ML estimates (not calculations).

ML-r2SCAN run on Sc3Mg2Au4 [Pmm2] (remark: probably metallic, and in good metals electrons carry most of the heat) finished: glass limit of κ_lat = 0.565 W m⁻¹ K⁻¹
ML-r2SCAN+rVV10 and r2SCAN run on AgMg2GaSe4 [I-42m] finished: maximum longitudinal piezoelectric coefficient e33* = 0.23 C/m2
ML-r2SCAN run on ZrMg2Zn2 [P4/mmm] finished: ε2^inter(1.5 eV) = 20.8
ML-r2SCAN+U run on Cu2NbO5 [Cc] finished: net magnetization = 0.001 Bohr magnetons per atom
ML-r2SCAN run on Y4Ti3GeO14 [R-3m] finished: stiffness coefficient c33 = 359 GPa
ML-r2SCAN+rVV10 run on Cs2AgSb [C2] finished: F_vib(298 K) = -96 meV atom⁻¹
ML-PBEsol run on Gd6InBi2C4 [P6_3/mmc] finished: modulus of elasticity = 105 GPa
ML-r2SCAN+U run on LiCrB2S5(SH) [C2] finished: net magnetization = 0.001 Bohr magnetons per atom
ML-r2SCAN+U run on Cr2P3TeO12 [Cc] finished: net magnetization = 0.162 Bohr magnetons per atom
ML-r2SCAN+rVV10 run on Gd2TeS2 [Immm] finished: cohesion energy = 5.55 eV/atom
ML-r2SCAN with HSE06 band edges run on RhAs2 (rhodium diarsenide) [Pa-3], V_As (remark: further charges may be stable) finished: (0/-) thermodynamic transition level below the conduction band edge = 0.34 eV
ML-r2SCAN+U run on Y11AlW12O48 [Cm] finished: S-wave velocity VS = 3.17 km/s
ML-r2SCAN run on Sr5Pd2Bi [I4/mcm] finished: bulk modulus = 30 GPa
ML-r2SCAN run on Ba3Mg4AgGe3P3Rh7 [P3m1] finished: width of the hyperbolic frequency range = 0.001 eV
ML-r2SCAN+U run on FeTi(AsO4)2 [I-4] finished: largest atom-resolved magnetic moment = 3.59 μB
ML-r2SCAN+U shifted to the HSE06 gap run on SrCuCo2F8 [Cmmm] finished: n(0) = 1.512